Fe₁₀ZrB₃ (Fm3̄m), (210) face
functional: ML-RPBE
adsorption energy of atomic oxygen at the GGA-RPBE level: -1.64 eV

Bi₂Sr₉Te₆ (P4̄m2), (110) face
functional: ML-RPBE
adsorption energy of atomic oxygen at the GGA-RPBE level: -0.09 eV

PbPd₂Ac (Pmma), (001) face
functional: an ML model of the study of adsorption in HSE06+D4 (starting from r2SCAN's structures)
OH adsorption energy (HSE06+D4): -0.89 eV

Co₃Ti₂Zr (P4/mmm), (110) face
functional: ML-r²SCAN
DFT-r2SCAN adsorption energy of atomic oxygen: -2.84 eV

Au3MnC4 (Immm), (001) surface
functional: ML-RPBE
adsorption energy of atomic hydrogen at the GGA-RPBE level: 0.04 eV

Au₂BiTe₃ (Pc), (100) face
functional: ML-RPBE
adsorption energy of atomic carbon at the GGA-RPBE level: 4.54 eV

Sc2VCr2Pd6 (Fm-3m), (111) surface
functional: ML-RPBE
E_ads of CH₃ (RPBE): 0.48 eV

Sr₂CdS₃ (Fdd2), (010) face
functional: ML-RPBE
adsorption energy of atomic hydrogen at the GGA-RPBE level: 1.20 eV

TiZrCaN₃ (P3m1), (112̄0) face
functional: an ML model of the study of adsorption in HSE06 (starting from r2SCAN's structures)
HSE06 ΔE_ads(H): -0.65 eV

Rh₂Te₃O₉ (Pnma), (011) face
functional: an ML model of the study of adsorption in HSE06 (starting from r2SCAN's structures)
OH adsorption energy (HSE06): 0.56 eV

MnNi4Sr3 (R-3m), (01-18) surface
functional: an ML model of the study of adsorption in HSE06 (starting from r2SCAN's structures)
CO adsorption energy (HSE06): -2.13 eV

VTl₂KSe₄ (I4̄2m), (102) face
functional: an ML model of the study of adsorption in HSE06 (starting from r2SCAN's structures)
CO adsorption energy (HSE06): -0.18 eV

V8OC7 (Fm-3m), (100) surface
functional: ML-r²SCAN
*CO adsorption energy ΔE from r2SCAN: -1.13 eV

Tl₂Pd₃TeS (R3m), (0001) face
functional: ML-RPBE
adsorption energy of atomic hydrogen at the GGA-RPBE level: 0.22 eV

SnRh₂Y (Fm3̄m), (110) face
functional: ML-r²SCAN
DFT-r2SCAN adsorption energy of atomic oxygen: -0.84 eV

AuMn₂LaSe₂O₁₂ (P1̄), (111) face
functional: an ML model of the study of adsorption in HSE06 (starting from r2SCAN's structures)
NH₃ adsorption energy (HSE06): -1.47 eV